Task: estimate the ML-DFT-r2SCAN result for TbIr4Hf (Cmmm).
Answer: constant-volume specific heat capacity at 298 K 0.133 kJ/(kg K)

Q: What does ML-DFT-r2SCAN give for Cd2SiGeP4 (I-4)?
A: The constant-volume specific heat capacity at 298 K is 0.387 kJ/(kg K).

Task: estimate the ML-r²SCAN+U result for BaSrScFeO5 (Cmcm).
Answer: constant-volume specific heat capacity at 298 K 0.459 kJ/(kg K)

Task: estimate the ML-r²SCAN+rVV10 result for Ac3MnAlSe7 (P63).
Answer: constant-volume specific heat capacity at 298 K 0.224 kJ/(kg K)

Task: estimate the ML-r²SCAN+rVV10 result for Sr2BiGaS5 (Cmc21).
Answer: constant-volume specific heat capacity at 298 K 0.340 kJ/(kg K)

Task: estimate the ML-r²SCAN+U result for MnRhGeO6 (P21).
Answer: constant-volume specific heat capacity at 298 K 0.487 kJ/(kg K)

Q: What does ML-DFT-r2SCAN give for Hg4Ti8N7 (P-3m1)?
A: The constant-volume specific heat capacity at 298 K is 0.299 kJ/(kg K).

Q: What does ML-DFT-r2SCAN give for Sr8Ca16P15Br3 (Pmmn)?
A: The constant-volume specific heat capacity at 298 K is 0.482 kJ/(kg K).

Task: estimate the ML-r²SCAN+rVV10 result for BaZnSnSe4 (I222).
Answer: constant-volume specific heat capacity at 298 K 0.263 kJ/(kg K)

Task: estimate the ML-DFT-r2SCAN result for TiCr12Ga2Au3O6 (Pm-3).
Answer: constant-volume specific heat capacity at 298 K 0.339 kJ/(kg K)

Task: estimate the ML-DFT-r2SCAN result for CaTi36Zn7Sb2N21 (P21/m).
Answer: constant-volume specific heat capacity at 298 K 0.482 kJ/(kg K)

Q: What does ML-r²SCAN+rVV10 give for CdVS2 (P-4m2)?
A: The constant-volume specific heat capacity at 298 K is 0.400 kJ/(kg K).

Q: What does ML-DFT-r2SCAN give for WB2 (P6/mmm)?
A: The constant-volume specific heat capacity at 298 K is 0.241 kJ/(kg K).

Task: estimate the ML-r²SCAN+rVV10 result for Ba2Ra2SbTeAs (Cm).
Answer: constant-volume specific heat capacity at 298 K 0.168 kJ/(kg K)

Task: estimate the ML-r²SCAN+rVV10 result for Ga3SbSe3 (Cm).
Answer: constant-volume specific heat capacity at 298 K 0.289 kJ/(kg K)

Task: estimate the ML-r²SCAN+rVV10 result for HgSc4As4Se (R3m).
Answer: constant-volume specific heat capacity at 298 K 0.309 kJ/(kg K)